Formula  Space group  Method  High-frequency dielectric constant
Gd2Ti2Ga4O13  Fd-3m  ML-HSE06, on the structure from r2SCAN  4.3
BrClF6  No. 4  ML-r2SCAN and r2SCAN+rVV10  2.6